At the ML-r²SCAN, averaged at 300 K, over all directions level, AgAsCaO4 (#82) shows a direction-averaged hole mass of 5.4 m_0.

At the ML-r²SCAN+rVV10 level, AsBa2CdP (#36) shows a hole effective mass of 0.49 m_0.

At the ML-r²SCAN+rVV10 level, Tm2(S4O4)2(S2O4)·4H2O (#14) shows a hole effective mass of 8.1 m_0.

At the ML-r²SCAN+rVV10 level, ordered Cs0.5K1.5O (#224) shows a hole effective mass of 3.5 m_0.

At the ML-r2SCAN level, BaCdHP (#166) shows a hole effective mass of 0.66 m_0.

At the ML-r²SCAN+rVV10 level, BrOU (#12) shows a hole effective mass of 14.6 m_0.

At the ML-r²SCAN+rVV10 level, Br8NpPb2Rb (#10) shows a hole effective mass of 12.9 m_0.

At the ML-r²SCAN+U level, Fe3GeO6 (#176) shows a hole effective mass of 11.9 m_0.